Surrogate-model predictions

TaC(100) grown on FePt(001)
functional: ML-estimated r2SCAN+rVV10
work of separation: 3.48 J m⁻²

I4/mcm TiSb2(112) on Pm-3m TiIr3(110)
functional: ML-estimated r2SCAN+rVV10
work of separation: 3.71 J m⁻²

Pr(0001) grown on RbO(011)
functional: ML-estimated r2SCAN+rVV10
remark: this method failed a lab check: work of separation
work of separation: 0.39 J m⁻²

La(111)/HfSi₂(111) (C49 structure)
functional: ML-estimated r2SCAN+rVV10
remark: this method has passed no lab check, and failed one on pairs that react
work of separation: 2.94 J m⁻²

Rh(111) grown on CdF₂(111)
functional: ML-estimated r2SCAN+rVV10
remark: this method failed a lab check: work of separation
work of separation: 0.91 J m⁻²

R-3m LiPb(11-20) on P63/mmc Tm(0001)
functional: ML-estimated r2SCAN+rVV10
work of separation: 1.86 J m⁻²

I4/mcm Mo5Ge3(101) on Pnma K2SO4(100)
functional: ML-estimated r2SCAN+rVV10
remark: this method failed a lab check: work of separation
work of separation: 0.48 J m⁻²

Im-3m Nb(110) on Fm-3m PtSn2(111)
functional: ML-estimated r2SCAN+rVV10
work of separation: 2.44 J m⁻²

GaSb(110) grown on NiCl₂(0001)
functional: ML-estimated r2SCAN+rVV10
work of separation: 0.2 J m⁻²

Im-3m Ta(110) on Fm-3m NaI(100)
functional: ML-estimated r2SCAN+rVV10
remark: this method failed a lab check: work of separation
work of separation: 0.51 J m⁻²

I-43d Y2C3(100) on Fm-3m Au(100)
functional: ML-estimated r2SCAN+rVV10
work of separation: 2.48 J m⁻²

V(110) on Ni2B(101) (CuAl2 structure)
functional: ML-estimated r2SCAN+rVV10
remark: this method has passed no lab check, and failed one on pairs that react
work of separation: 5.28 J m⁻²